Machine-learning estimates, not calculations

formula & functional & remark & work of separation [J/m²] \\
\hline
Fm-3m Ac(111) on P-3m1 SnSe2(0001) & surrogate r2SCAN+rVV10 & this method failed a lab check: work of separation & 2.79 \\
Mo$_2$GaC(10$\bar{1}$2) deposited on Bi(01$\bar{1}$2) & surrogate r2SCAN+rVV10 & - & 1.69 \\
CaAg(111) deposited on CaSe(100) & surrogate r2SCAN+rVV10 & this method failed a lab check: work of separation & 0.59 \\
Ti$_2$AlC(0001) deposited on Co$_2$B(101) & surrogate r2SCAN+rVV10 & - & 5.13 \\
LaMg$_3$(100) deposited on HoHg(100) & surrogate r2SCAN+rVV10 & - & 2.36 \\
R32 Ni3S2(01-12) on Pm-3m ZrRu(100) & surrogate r2SCAN+rVV10 & - & 4.3 \\
Mo(100) deposited on hexagonal C(0001) & surrogate r2SCAN+rVV10 & - & 1.65 \\
P63/mmc Er(10-11) on Fm-3m Pt(100) & surrogate r2SCAN+rVV10 & - & 5.58 \\
fcc Co(110) deposited on BaWO$_4$(101) & surrogate r2SCAN+rVV10 & this method failed a lab check: work of separation & 0.69 \\
Mg$_2$PN$_3$(100) deposited on ε-GaSe(0001) & surrogate r2SCAN+rVV10 & - & 0.34 \\
PrHg(110) deposited on SiC(110) [F$\bar{4}$3m] & surrogate r2SCAN+rVV10 & this method failed a lab check: work of separation & 2.51 \\
P63/mmc Ti3SiC2(0001) on Fd-3m ZrMo2(110) & surrogate r2SCAN+rVV10 & - & 5.13 \\
Ni$_3$Sn$_4$(001) deposited on FeAl$_3$Si$_2$(001) & surrogate r2SCAN+rVV10 & - & 2.28 \\
Im-3m Cr(111) on Im-3m Cs(111) & surrogate r2SCAN+rVV10 & - & 0.57 \\
Pm-3m Ti3InN(100) on Pnma SrHfO3(010) & surrogate r2SCAN+rVV10 & this method failed a lab check: work of separation & 3.01 \\
Pd$_4$Se(100) deposited on BaZnO$_2$(0001) & surrogate r2SCAN+rVV10 & this method failed a lab check: work of separation & 1.41 \\